At the ML-r2SCAN+rVV10 level, Im-3m Na(100) on Fm-3m Cs2SnCl6(110) (remark: this method failed a lab check) shows a W_sep of 1.03 J m⁻².
According to ML-r2SCAN+rVV10, LiYSnS4 (space group Imma, orthorhombic) has an estimated electronic band gap of 0.87 eV.